Approximate values from a learned model for possibly hypothetical materials (not first-principles results):

Calculations on CoSe [P6$_3$/mmc, #194] with ML-r²SCAN, quasi-harmonic to first order yield a r²SCAN orientation-averaged coefficient of linear thermal expansion at 300 K of 16.8 ppm/°C.

With ML-r²SCAN, quasi-harmonic to first order, we obtain for ZrTi$_2$AlV$_4$Ag$_5$ [F$\bar{4}$3m, #216] a r²SCAN orientation-averaged coefficient of linear thermal expansion at 300 K of 11.4 ppm/°C.

With ML-DFT-r2SCAN, we obtain for CaY$_2$S$_4$ [C2/m, #12] an orientation-averaged linear expansion coefficient α(300 K) of 10.7 ppm/°C.

Calculations on CsLuW$_2$O$_8$ [P2/c, #13] with ML-r²SCAN, quasi-harmonic to first order yield a r²SCAN orientation-averaged coefficient of linear thermal expansion at 300 K of 10.6 ppm/°C.